Neural-network predictions for possibly hypothetical materials

According to ML-HSE06 + SOC, the AlGaAs (Al content 37.5%)/InP heterojunction, strained to GaAs (001) (remark: this method failed a lab check) has a VBO (Al0.375Ga0.625As relative to InP) of 0.09 eV.

According to ML-DFT-r2SCAN, AgZr/amorphous ZrO2 (remark: a learned potential made the glass) has a work per unit area to separate the interface without relaxation of 2.53 J/m².

At the ML-DFT-r2SCAN level, Mn2Rh9Cu (space group P4/mmm) shows an incompressibility of 224 GPa.

According to ML-DFT-r2SCAN, a stack with a mixed oxide of lanthanum (50%) and titanium (50%) between amorphous SiO2 and amorphous HfO2 (remark: a learned potential made the glass; this method failed a lab check; the HfO2 is largely crystalline) has a Vth change of -0.355 V.

According to ML-r2SCAN+rVV10, amorphous Sb82B10H8 at 2.249 g/cm³ (remark: a learned potential made the glass) has a modulus of elasticity in tension of 46.5 GPa.

According to ML-DFT-r2SCAN, Sr3Pt3Ge (space group C2/m) has a bare plasma frequency ωpl of 2.69 eV.

At the ML-r2SCAN+rVV10 with HSE06 band edges level, C2/c CaAl4O7(110) on I4/mmm Sr4As2O(001) shows a VBO (CaAl4O7 relative to Sr4As2O) of -3.67 eV.

At the ML-r2SCAN+rVV10 with HSE06 band edges level, the BaSO4(100)–CoAl(110) interface shows an n-type Schottky barrier height of 3.21 eV.

At the ML-DFT-r2SCAN level, a (0001)-oriented Pu5Cu12Ag8Pt5 surface (space group P-6m2) shows a specific surface energy of 1.19 J/m².

According to ML-r2SCAN+rVV10, a-Y26.6Si14.3O40.2N18.9 (remark: a learned potential made the glass) has a gravimetric density of 4.49 g/cm3.

According to ML-r2SCAN+rVV10, amorphous Ge9Si7Se62Te22 (remark: a learned potential made the glass) has a gravimetric density of 4.43 g/cm3.

According to ML-DFT-r2SCAN, a (01-12)-oriented SrB2O4 surface (space group R-3c) (from the bulk band edges) has an ionisation energy of 6.74 eV.